# ML estimates for real and hypothetical materials (not simulated directly)

CoMgPd₄ (space group C2/m, No. 12); ML-r2SCAN meta-GGA; cohesive energy 4.1 eV/atom
EuNi12N6 (space group R-3m); ML-r2SCAN meta-GGA; cohesive energy 4.7 eV/atom
AgBi₂Mg₂Sc₅ (space group P4/mmm, No. 123); ML-r2SCAN meta-GGA; cohesive energy 3.5 eV/atom
La₃Rh₅Si₂ (space group P4/mbm, No. 127); ML-r2SCAN meta-GGA; cohesive energy 5.8 eV/atom
Mn₃O₁₀Se₂Zr₃ (space group Pc, No. 7); ML-r2SCAN+rVV10; cohesive energy 6.1 eV/atom
P₆PdPt₂ (space group P2₁/c, No. 14); ML-r2SCAN+rVV10; cohesive energy 4.9 eV/atom
AsCuLi (space group P4/nmm, No. 129); ML-r2SCAN+rVV10; cohesive energy 3.3 eV/atom
Na6TeH2Se3O3 (space group I-42d); ML-r2SCAN meta-GGA; cohesive energy 3.2 eV/atom
Ag₃Pd₂Zn (space group P4/mmm, No. 123); ML-r2SCAN meta-GGA; cohesive energy 3.2 eV/atom
NNb₂O₃ (space group Imm2, No. 44); ML-r2SCAN meta-GGA; cohesive energy 6.7 eV/atom
O₃SiTl₂ (space group P4/n, No. 85); ML-r2SCAN meta-GGA; cohesive energy 4.8 eV/atom
Cd₂O₆PdSi (space group P4₂/mcm, No. 132); ML-r2SCAN meta-GGA; cohesive energy 4.3 eV/atom